Source of all values: a machine-learned model estimating the named method's output, not calculations or measurements. Some random noise has been added.

If ML-estimated r2SCAN+rVV10 is used for an overlayer of Ag(111) on YB6(111) (calcium hexaboride structure) with 8.1 atoms/nm² of Cl at the buried interface (remark: this method has passed no lab check, and failed one on pairs that react), the resulting interfacial work of separation is about 0.63 J/m².
Density functional theory with ML-estimated r2SCAN+rVV10 puts the relaxed separation work for Ru(0001) on Ta2C(01-12) (anti-CdI2 structure) with F at 4.4 atoms per nm² where the two meet (remark: this method has passed no lab check, and failed one on pairs that react) at 2.5 J/m².
Our ML-estimated r2SCAN+rVV10 estimate of the relaxed separation work for the Sn(100)-on-HfGeO4(001) (scheelite structure) interface carrying F impurities at 2.1e14 cm⁻² (remark: this method failed a lab check: a work of adhesion's change between two substrates) is about 0.6 J/m².
The ML-estimated r2SCAN+rVV10 prediction for the interfacial work of separation of the Be(0001)/KBr(110) (rock salt structure) boundary decorated with 4.4 atoms of Zr per square nanometre (remark: this method failed a lab check: a work of adhesion's change between two substrates) is about 0.8 J/m².
For Ti-ended Ti2AlC(0001) (211 MAX structure) coated with Tl(0001), with an amount of H equivalent to 1.43 ML at the boundary (remark: this method has passed no lab check, and failed one on pairs that react), the ML-estimated r2SCAN+rVV10 relaxed adhesion energy (work per area to split the interface, minimized over which surface keeps the impurity) is 0.7 J/m².
If ML-estimated r2SCAN+rVV10 is used for the Sn(100)/YF3(010) (β-YF3 structure) boundary decorated with Si at a dose of 9.0e14 cm^-2 (remark: this method failed a lab check: a work of adhesion's change between two substrates), the resulting relaxed work of separation is about 0.11 J/m².
The ML-estimated r2SCAN number for the interfacial work of separation of the Cu(111)/rutile-type MgF2(110) stack with an amount of Mn equivalent to 1/4 ML between the layers (remark: not checked against measurements) is about 0.7 J/m².
Result for the Ag(111)-on-IrO2(100) (rutile structure) interface carrying N at an areal density of 14.2 nm^-2 (remark: not checked against measurements), ML-estimated r2SCAN level, relaxed separation work: about 0.27 J/m2.
Evaluating the relaxed interfacial work of separation for NiAl(110) bonded to SrO-ended SrTiO3(001) (cubic perovskite structure) with 0.12 ML of B in between (remark: not checked against measurements) with ML-estimated r2SCAN gives about 1.40 J/m2.
